Machine-learning estimates, not calculations

Task: estimate the ML-estimated HSE06 result for the Ge-on-Al substitution directly beside a single H interstitial in zinc-blende AlAs [F-43m] (remark: shallow levels aren't counted).
Answer: +2/0 level relative to the VBM 0.51 eV

Q: What does estimated HSE06 give for one N atom in place of a host C atom adjacent to Bi substituting for C in 4H-SiC [P63mc] (remark: shallow levels aren't counted)?
A: The transition level for +2/0 relative to the VBM is 2.14 eV.

Q: What does surrogate HSE06 hybrid DFT give for a pair made of interstitial Si and a vanadium substitutional in silicon (Si) (remark: shallow levels aren't counted)?
A: The (+/−) transition level above the valence band is 0.84 eV.

Task: estimate the ML-predicted HSE06 result for a single Zn atom replacing Hf and the La-on-Hf substitution on neighbouring sites in Hf0.5Zr0.5O2 in hafnia's polar orthorhombic form, with Hf and Zr in alternate (001) planes (remark: shallow levels aren't counted).
Answer: +1/0 level relative to the VBM 0.55 eV